ML-r2SCAN+rVV10 gives Nb$_{2}$C (0001) (anti-CdI2 structure) covered by In (101) (remark: this method failed a lab check) an interface separation energy of 3.12 J/m^2.

ML-r2SCAN+rVV10 gives KBr (001) (rock salt structure) covered by Fe (110) (remark: this method failed a lab check) an interface separation energy of 0.50 J/m^2.

ML-r2SCAN+rVV10 gives BeO (10$\bar{1}$0) (wurtzite structure) covered by Pt (111) (remark: this method failed a lab check) an interface separation energy of 0.79 J/m^2.

ML-r2SCAN+rVV10 predicts that NaF (001) (rock salt structure) covered by Ba (110) (remark: this method failed a lab check) has an interface separation energy of 0.24 J/m^2.

ML-r2SCAN+rVV10 predicts that C-terminated W$_{2}$C (110) (ζ-Fe2N structure) covered by Ir (001) (remark: this method failed a lab check) has an interface separation energy of 4.46 J/m^2.

ML-r2SCAN+rVV10 predicts that Ti-terminated Ti$_{5}$Si$_{3}$ (10$\bar{1}$1) (Mn5Si3 structure) covered by Sb (0001) (remark: this method failed a lab check) has an interface separation energy of 2.02 J/m^2.

ML-r2SCAN+rVV10 predicts that B-terminated NbB$_{2}$ (0001) (aluminium diboride structure) covered by TiN (001) (remark: this method failed a lab check) has an interface separation energy of 2.32 J/m^2.

ML-r2SCAN+rVV10 predicts that Zn(0001) on Ni2Si(210) (Co2Si structure) (remark: this method failed a lab check) has an interface separation energy of 2.22 J/m^2.

ML-r2SCAN+rVV10 predicts that RuO$_{2}$ (110) (rutile structure) covered by La (111) (remark: this method failed a lab check) has an interface separation energy of 4.70 J/m^2.

ML-r2SCAN+rVV10 predicts that NbC (001) (rock salt structure) covered by Nb (110) (remark: this method failed a lab check) has an interface separation energy of 3.73 J/m^2.

ML-r2SCAN+rVV10 gives Mo$_{2}$N (001) (anti-anatase structure) covered by NiAl (110) (remark: this method failed a lab check) an interface separation energy of 3.04 J/m^2.

ML-r2SCAN+rVV10 gives Co(0001) on CoO-ended PtCoO2(01−11) (delafossite structure) (remark: this method failed a lab check) an interface separation energy of 2.87 J/m^2.

ML-r2SCAN+rVV10 predicts that O-terminated PtCoO$_{2}$ (01$\bar{1}$1) (delafossite structure) covered by Mo (110) (remark: this method failed a lab check) has an interface separation energy of 3.73 J/m^2.

ML-r2SCAN+rVV10 gives HfC (001) (rock salt structure) covered by Ag (001) (remark: this method failed a lab check) an interface separation energy of 1.69 J/m^2.

ML-r2SCAN+rVV10 predicts that NbN (110) (rock salt structure) covered by Sb (0001) (remark: this method failed a lab check) has an interface separation energy of 1.40 J/m^2.

ML-r2SCAN+rVV10 gives Cr(110) on LaOCl(001) (matlockite structure) (remark: this method failed a lab check) an interface separation energy of 0.74 J/m^2.

ML-r2SCAN+rVV10 gives BaO (110) (rock salt structure) covered by Cd (0001) (remark: this method failed a lab check) an interface separation energy of 0.98 J/m^2.

ML-r2SCAN+rVV10 gives Ca(111) on B-ended MgB2(0001) (aluminium diboride structure) (remark: this method failed a lab check) an interface separation energy of 3.80 J/m^2.

ML-r2SCAN+rVV10 predicts that SrO (001) (rock salt structure) covered by Al (111) (remark: this method failed a lab check) has an interface separation energy of 0.90 J/m^2.

ML-r2SCAN+rVV10 gives ZnO (10$\bar{1}$0) (wurtzite structure) covered by Be (0001) (remark: this method failed a lab check) an interface separation energy of 1.63 J/m^2.

ML-r2SCAN+rVV10 predicts that BaO-terminated BaZrO$_{3}$ (001) (cubic perovskite structure) covered by Re (0001) (remark: this method failed a lab check) has an interface separation energy of 0.86 J/m^2.

ML-r2SCAN+rVV10 predicts that CaCO$_{3}$ (10$\bar{1}$4) (calcite structure) covered by CuAu (101) (remark: this method failed a lab check) has an interface separation energy of 0.58 J/m^2.

ML-r2SCAN+rVV10 gives ZrC (001) (rock salt structure) covered by Fe (110) (remark: this method failed a lab check) an interface separation energy of 3.12 J/m^2.

ML-r2SCAN+rVV10 gives Mo$_{2}$N (100) (anti-anatase structure) covered by Pd (111) (remark: this method failed a lab check) an interface separation energy of 3.75 J/m^2.